Surrogate-model predictions for materials that may not exist (not first-principles results):

Compound & Space group & Case & Functional & Remark & Acceptor ionization energy (0/-1) [eV] \\
\hline
GeO$_{2}$ & P4$_{2}$/mnm & substitutional N on the O site & ML-r2SCAN & further charges may be stable & 2.26 \\
Zn$_{2}$ZrGeN$_{4}$ & Pmn2$_{1}$ & substitutional Al on the Ge site & ML-r2SCAN with HSE06 band edges & further charges may be stable & 0.37 \\
ordered Hg$_{0.125}$Cd$_{0.875}$Te & F-43m & substitutional Li on the Hg site & ML-DD-RSH-CAM & further charges may be stable & 0.04 \\
MgV$_{2}$O$_{6}$ & C2/c & substitutional Ni on the Mg site & ML-HSE06 & further charges may be stable & 4.06 \\
Ag$_{2}$CdGeS$_{4}$ & I-42m & Cd-on-Ge antisite & ML-r2SCAN+rVV10 with HSE06 band edges & further charges may be stable & 0.55 \\
ordered Mg$_{0.25}$Cd$_{0.75}$Se & P-43m & substitutional N on the Se site & ML-DD-RSH-CAM & further charges may be stable & 0.67 \\
ZnSnS$_{2}$ & P6$_{3}$mc & S monovacancy & ML-HSE06 & further charges may be stable & 1.30 \\
LiCuO & I4/mmm & substitutional Cl on the O site & ML-r2SCAN with HSE06 band edges & further charges may be stable & 1.78 \\
O & Fd-3m & H interstitial & ML-r2SCAN with HSE06 band edges & further charges may be stable & 3.51 \\
IrSbSe & P2$_{1}$3 & substitutional N on the Se site & ML-HSE06 & further charges may be stable & 0.74 \\
GaCuSi3HgSe2 & Pmm2 & Cu vacancy & ML-r2SCAN with HSE06 band edges & further charges may be stable & 0.04 \\
ordered Ge$_{0.5}$Si$_{0.5}$ & F-43m & substitutional Al on the Ge site & ML-HSE06 & further charges may be stable & 0.04 \\
MgSiP2 & Pna21 & P vacancy & ML-HSE06 & further charges may be stable & 1.50 \\
Na$_{4}$GeO$_{4}$ & P-1 & substitutional Ga on the Ge site & ML-HSE06 & further charges may be stable & 1.69 \\
BPO$_{4}$ & I-4 & substitutional N on the O site & ML-HSE06 & further charges may be stable & 3.90 \\
Sr$_{2}$ZnBiP & P2$_{1}$/m & substitutional Pd on the Zn site & ML-r2SCAN+rVV10 with HSE06 band edges & further charges may be stable & 0.27 \\